These notes report only estimates from a machine-learned model of what the named methods would give, not calculations or measurements. Some random noise has been added.

The entry for a single B interstitial trapped by the vacancy-centred Sn3V cluster in diamond cubic Si (Fd-3m) (remark: all defects neutral) records the ML-predicted HSE06 stepwise interstitial binding energy as 5.3 eV.
Using ML-predicted HSE06, we find that the binding energy of the complex (neutral pair from neutral constituents, energy released on pairing) for F on O's site next to interstitial Ag in cubic Y2O3 (Ia-3) is 0.0 eV.
The value we adopt for the ML-predicted HSE06 binding energy Eb for neutral defects (energy released on pairing) of Al on Ge's site next to Sb on Ge's site in diamond-cubic Ge (Fd-3m) is about 1.2 eV.
With exchange and correlation described by ML-predicted HSE06, the total cluster binding energy for a monovacancy with one Si and three As substituted in its first shell in Ge (remark: all defects neutral) is 4.16 eV.
With exchange and correlation described by ML-predicted HSE06, the incremental binding energy (separate cluster and interstitial minus the combined complex, all neutral) for an extra Hf atom between lattice sites bound to a vacancy whose nearest neighbours include one Zn in diamond-cubic germanium is about 2.9 eV.
The pairing energy (neutral defects, energy released on pairing) obtained with ML-predicted HSE06 for the B-Cu pair (Bᵢ–Cuᵢ) in cubic diamond (carbon) is about 3.2 eV.
The short answer is that the ML-predicted r2SCAN+rVV10 relaxed adhesion energy (work per area to split the interface, minimized over which surface keeps the impurity) for rutile-type TiO2(100) coated with V(110), with Cl at a dose of 3.7e14 cm^-2 at the boundary (remark: this method failed a lab check: a work of adhesion's change between two substrates) is 1.78 J m⁻².
The ML-predicted r²SCAN segregation energy per dopant atom for LaZn on Si(100) with Pt at an interstitial site at the interface (remark: an idealized interface) is about -2.4 eV.
Density functional theory with ML-predicted HSE06 puts the E_bind (neutral pair from neutral constituents, energy released on pairing) for a Ru atom occupying a Ge lattice site neighboring a Ru atom occupying a Si lattice site in zinc-blende SiGe (atomically ordered alloy) at 0.4 eV.
The ML-predicted HSE06 binding energy (positive if they attract) (between neutral defects) for Sn on Ge's site next to interstitial B in diamond-cubic Ge (Fd-3m) is 0.7 eV.
ML-predicted HSE06 puts the binding energy E_b (positive = bound) for neutral pair from neutral constituents for an Ag–In defect pair (Ag_Si–In_Si) in diamond cubic silicon at about 0.7 eV.
According to ML-predicted r²SCAN, the interfacial segregation energy for Zn at a site normally held by Si at the interface of Si(100) with an overlayer of a-Y0.8Sr0.2O1.4 (remark: an idealized interface; a learned potential made the glass) equals -0.15 eV.
For reference, the ML-predicted r2SCAN+rVV10 work of separation for a film of RuAl(110) on TaB(111) with 7.9 atoms/nm² of N at the interface (remark: this method has passed no lab check, and failed one on pairs that react) is 2.98 J m⁻².
The ML-predicted HSE06 functional places the binding energy (positive if they attract) (between neutral defects) for interstitial N next to interstitial S in BN (F-43m) at 4.1 eV.
Based on ML-predicted r²SCAN, the segregation energy (dopant energy at the best interface site minus that inside the semiconductor) for an extra Cr atom between lattice sites sitting between the YGe film and the Si(111) surface (remark: an idealized interface) is estimated at -1.8 eV.
With the ML-predicted r2SCAN+rVV10 functional, the work of separation for the interface between Sn(100) and polar orthorhombic hafnia-type ZrO2(210) containing B at 3/4 monolayer coverage (remark: this method failed a lab check: a work of adhesion's change between two substrates) works out to about 0.53 J m⁻².
Checked the ML-predicted r2SCAN+rVV10 relaxed work of separation (cost per unit area of detaching the film, with the impurity on the more favourable face) for Pt(001) on GaPO4(01-12) with H at 1.06 monolayer coverage where the two meet (remark: this method failed a lab check: a work of adhesion's change between two substrates) and got 0.6 J m⁻².
